Machine-learning estimates, not calculations

In (001) grown on PbTe (100); ML-estimated r2SCAN+rVV10 (remark: this method failed a lab check: work of separation); work of separation: 0.57 J/m²
Zr$_{5}$Si$_{3}$ (0001) grown on KLuS$_{2}$ (0001); ML-estimated r2SCAN+rVV10 (remark: this method failed a lab check: work of separation); work of separation: 1 J/m²
MoP (0001) grown on SrZn$_{2}$P$_{2}$ (0001); ML-estimated r2SCAN+rVV10 (remark: this method failed a lab check: work of separation); work of separation: 2.75 J/m²
P4/mmm CoPt(001) on I4/mcm CoSn2(100); ML-estimated r2SCAN+rVV10; work of separation: 3 J/m²
Ag (100) grown on SrRuO$_{3}$ (100); ML-estimated r2SCAN+rVV10; work of separation: 1.3 J/m²
Si$_{2}$N$_{2}$O (100) grown on BiNbO$_{4}$ (010); ML-estimated r2SCAN+rVV10; work of separation: 1.96 J/m²
TaNi$_{2}$ (110) grown on La$_{3}$TaO$_{7}$ (110); ML-estimated r2SCAN+rVV10 (remark: this method failed a lab check: work of separation); work of separation: 1.39 J/m²
C2/m As2Te3(100) on Fm-3m RbF(100); ML-estimated r2SCAN+rVV10; work of separation: 0.16 J/m²
Si$_{2}$N$_{2}$O (010) grown on RbCl (100); ML-estimated r2SCAN+rVV10; work of separation: 1.41 J/m²
Al (110) grown on Nb$_{3}$Au (110); ML-estimated r2SCAN+rVV10; work of separation: 3.71 J/m²
P63/mmc La(0001) on F-43m GaP(111)A; ML-estimated r2SCAN+rVV10 (remark: this method failed a lab check: work of separation); work of separation: 2.47 J/m²
Th (111) grown on ThSiO$_{4}$ (100); ML-estimated r2SCAN+rVV10 (remark: this method failed a lab check: work of separation); work of separation: 1.49 J/m²
LiGa (110) grown on WSi$_{2}$ (101); ML-estimated r2SCAN+rVV10; work of separation: 1.94 J/m²
rhombohedral CuAlO$_{2}$ (11-20) grown on Ge$_{2}$ON$_{2}$ (100); ML-estimated r2SCAN+rVV10; work of separation: 1.72 J/m²
P63/mmc Hf(10-11) on C2/m Ga2O3(100); ML-estimated r2SCAN+rVV10 (remark: this method failed a lab check: work of separation); work of separation: 3.26 J/m²
Au (100) grown on MgAu (100); ML-estimated r2SCAN+rVV10; work of separation: 2.83 J/m²